Surrogate-model predictions

{"compound": "Ta(110)–YPO4(100) (zircon structure) interface", "method": "ML-estimated r²SCAN+rVV10", "remark": "this method failed a lab check: a work of adhesion's change between two substrates", "ideal work of separation (W_sep) [J/m^2]": 1.22}
{"compound": "Os(0001) on Sn-ended SrSnO3(010) (orthorhombic perovskite structure)", "method": "ML-estimated r²SCAN+rVV10", "remark": "this method failed a lab check: a work of adhesion's change between two substrates", "ideal work of separation (W_sep) [J/m^2]": 2.35}
{"compound": "hexagonal Co(10-11)/RuAl2(001) interface", "method": "ML-estimated r²SCAN+rVV10", "remark": "this method failed a lab check: work of separation", "separation work [J/m^2]": 3.91}
{"compound": "Pm-3m TmMg(110) on Fm-3m NbN(100)", "method": "ML-estimated r²SCAN+rVV10", "separation work [J/m^2]": 2.72}
{"compound": "CdP2(110)/MgGeN2(010) interface", "method": "ML-estimated r²SCAN+rVV10", "separation work [J/m^2]": 0.8}
{"compound": "P63mc CdSe(10-10) on R-3m Ba3V2O8(01-15)", "method": "ML-estimated r²SCAN+rVV10", "separation work [J/m^2]": 0.55}
{"compound": "ErMg(110)/RbTbSe2(10-14) interface", "method": "ML-estimated r²SCAN+rVV10", "remark": "this method failed a lab check: work of separation", "separation work [J/m^2]": 1.11}
{"compound": "P63/mmc Zr2InN(0001) on P63/mcm Ti5Si3(10-10)", "method": "ML-estimated r²SCAN+rVV10", "separation work [J/m^2]": 4.03}
{"compound": "LuVO4(110)/AlGaN2(110) [wurtzite (10-10)] interface", "method": "ML-estimated r²SCAN+rVV10", "separation work [J/m^2]": 1.64}
{"compound": "CaTi2O4(001)/AlN(10-10) interface", "method": "ML-estimated r²SCAN+rVV10", "remark": "this method failed a lab check: work of separation", "separation work [J/m^2]": 3.14}
{"compound": "Cmcm YGe3(010) on C2/m CoGe(001)", "method": "ML-estimated r²SCAN+rVV10", "separation work [J/m^2]": 3.22}
{"compound": "CuSe2(010)/AgScSe2(0001) interface", "method": "ML-estimated r²SCAN+rVV10", "remark": "this method failed a lab check: work of separation", "separation work [J/m^2]": 0.75}